Estimates, from a fitted model

Columns: ML-estimated melting point [K]; ML-estimated highest phonon frequency [cm-1]; ML-estimated thermal conductivity κ [W/(m K)]; ML-estimated formation enthalpy [eV per atom]; ML-estimated Young's modulus [GPa]
Mg4Si3C, 1237, 610, 11.6, -0.10, 112
Rb3ZnF5, 975, 383, 1.30, -2.90, 38.7
Cs16CaPb2O13, 960, 468, 0.57, -1.49, 28.8
LiNb3Ni3I6O32, 1099, 912, 2.47, -1.06, 104
Mo3Bi2Se2, 1160, 304, 1.50, -0.28, 51
CdAl4Sb4O, 1137, 534, 3.10, -0.55, 63
Tb0.95Y0.05Zn, 1306, 152, 12.7, -0.42, 81
Cs5LiPbI8, 804, 159, 0.281, -1.47, 13.8
Hg2AsCl7, 426, 377, 0.441, -0.75, 17.6
Co2O3 (cobalt(III) oxide), 1777, 675, 17.2, -1.27, 295
YPtAu, 1796, 177, 30.8, -0.89, 107
ClF5 (chlorine pentafluoride), 163, 879, 1.09, -0.71, 13.1
Ba2InBiTe5, 1111, 175, 0.475, -1.07, 41.6
GdS0.9797Te0.0303O0.015, 2521, 288, 13.7, -2.30, 118
Bi2Se6O21 (P-1, triclinic), 701, 964, 1.37, -0.77, 49.7
BaBi2, 1126, 111, 6.3, -0.76, 44.6